Machine-learning estimates for real and hypothetical materials (not calculations)

InGaP (In fraction 0.3125)/GaAsP (P fraction 0.6875) grown on Al0.9375Ga0.0625P(001)
functional: ML-HSE06+SOC
remark: this method failed a lab check
CBO (second layer − the first layer): 0.08 eV

In0.75Ga0.25As/Al0.9375Ga0.0625As0.3125Sb0.6875 on AlSb(110)
functional: ML-HSE06+SOC
remark: this method failed a lab check
CBO (second layer − the first layer): 1.38 eV

Al0.5Ga0.5As0.4375Sb0.5625/InP on In0.9375Al0.0625As(001)
functional: ML-HSE06+SOC
remark: this method failed a lab check
CBO (second layer − the first layer): -0.57 eV

InP/Al0.375Ga0.625As0.625Sb0.375 grown on In0.6875Ga0.3125As(001)
functional: ML-HSE06+SOC
remark: this method failed a lab check
CBO (second layer − the first layer): 0.37 eV

Cd0.1875Mg0.8125S/Zn0.6875Mg0.3125S0.8125Te0.1875 on Ge(110)
functional: ML-HSE06+SOC
remark: this method failed a lab check
CBO (second layer − the first layer): -0.12 eV

GaAsSb (Sb fraction 0.6875)/In0.125Al0.125Ga0.75As0.5Sb0.5 grown on Zn0.25Cd0.75Se(001)
functional: ML-HSE06+SOC
remark: this method failed a lab check
CBO (second layer − the first layer): -0.03 eV

InGaP (In fraction 0.5)/HgMgS (Hg fraction 0.125) grown on In0.6875Al0.3125P(001)
functional: ML-HSE06+SOC
remark: this method failed a lab check
CBO (second layer − the first layer): 0.07 eV

ZnS0.375Te0.625/In0.8125Al0.1875As on GaAs(001)
functional: ML-HSE06+SOC
remark: this method failed a lab check
CBO (second layer − the first layer): -0.78 eV